# ML estimates for possibly hypothetical materials

Formula  Space group  System  Functional  ΔEf [eV]
Ga8BiTe7  F-43m  neutral Bi vacancy, Bi-rich  ML-r2SCAN  0.8
TlLu2CuS4  Cmcm  neutral Lu vacancy, Lu-rich  ML-r²SCAN+rVV10  6.6
orthorhombic Na₂MgMnSc₂O₆  Fddd  neutral vacancy on the oxygen sublattice, O-rich  ML-r²SCAN+U  6.9
tetragonal LaCuPd₃  I4mm  neutral vacancy on the palladium sublattice, Pd-rich  ML-r2SCAN  1.1
orthorhombic K₂HfO₃  Cmc2₁  neutral vacancy on the potassium sublattice, K-rich  ML-r2SCAN  4.2
monoclinic As₂O₃  C2/c  neutral vacancy on the oxygen sublattice, O-rich  ML-r2SCAN  3.0
Na2CaCdSb2  Pmc21  neutral Cd vacancy, Cd-rich  ML-r²SCAN+rVV10  1.5
monoclinic Cs₃NaV₂Cl₉  C2/m  neutral vacancy on the cesium sublattice, Cs-rich  ML-r²SCAN+U+rVV10  4.8
orthorhombic Zr₆Au₇Sn₁₆  Pmm2  neutral vacancy on the gold sublattice, Au-rich  ML-r2SCAN  0.8
monoclinic Sc₅Al₅Ga₂N₁₂  C2/m  neutral vacancy on the nitrogen sublattice, N-rich  ML-r2SCAN  3.2
orthorhombic Cu₂BeGeSe₄  Pmn2₁  neutral vacancy on the selenium sublattice, Se-rich  ML-HSE06  2.1
InTi2OTe2  P4/mmm  neutral O vacancy, O-rich  ML-r2SCAN  5.5
monoclinic ZrAuTe₄  P2/c  neutral vacancy on the zirconium sublattice, Zr-rich  ML-r²SCAN+rVV10  4.7
monoclinic K₂Cu₂ThS₄  C2/m  neutral vacancy on the copper sublattice, Cu-rich  ML-r2SCAN  0.6
Sr11Mg3Al4  Fm-3m  neutral Mg vacancy, Mg-rich  ML-r2SCAN  0.6
monoclinic AgBiSi₂O₆  C2/c  neutral vacancy on the oxygen sublattice, O-rich  ML-HSE06  4.3